Estimates for ideal, clean interfaces

Q: What does ML-estimated r²SCAN+rVV10 give for cubic InP (100) covered by face-centered cubic Ag (100) (remark: this method failed a lab check: work of separation)?
A: The separation work is 1.75 J m-2.

Task: estimate the ML-estimated r²SCAN+rVV10 result for rhombohedral YOF (0001) covered by trigonal CaI2 (0001).
Answer: separation work 0.2 J m-2

Q: What does ML-estimated r²SCAN+rVV10 give for cubic CaS (100) covered by orthorhombic YSi (010) (remark: this method failed a lab check: work of separation)?
A: The separation work is 0.64 J m-2.

Task: estimate the ML-estimated r²SCAN+rVV10 result for Pnma GeS(001) on Pnma SrH2(100).
Answer: separation work 0.43 J m-2

Q: What does ML-estimated r²SCAN+rVV10 give for Fm-3m PbS(100) on P-1 Nb2Se9(010)?
A: The separation work is 0.46 J m-2.

Q: What does ML-estimated r²SCAN+rVV10 give for tetragonal V8N (100) covered by CsCl-type YAg (110)?
A: The separation work is 3.19 J m-2.

Task: estimate the ML-estimated r²SCAN+rVV10 result for orthorhombic AlTaO4 (010) covered by rhombohedral RbHoO2 (10-14).
Answer: separation work 1.18 J m-2

Q: What does ML-estimated r²SCAN+rVV10 give for rhombohedral AlF3 (10-14) covered by hexagonal NiSb (0001) (remark: this method failed a lab check: work of separation)?
A: The separation work is 0.8 J m-2.

Q: What does ML-estimated r²SCAN+rVV10 give for tetragonal Sr4P2O (001) covered by cubic CdTe (100)?
A: The separation work is 0.83 J m-2.

Q: What does ML-estimated r²SCAN+rVV10 give for I41md NbAs(103) on R-3m Th3N4(0001) (remark: this method failed a lab check: work of separation)?
A: The separation work is 1.36 J m-2.

Q: What does ML-estimated r²SCAN+rVV10 give for monoclinic TaON (11-1) covered by tetragonal Fe2B (211) (remark: this method failed a lab check: work of separation)?
A: The separation work is 1.96 J m-2.

Q: What does ML-estimated r²SCAN+rVV10 give for anti-ThCr2Si2-type Gd2BiO2 (103) covered by α-W (111)?
A: The separation work is 2.62 J m-2.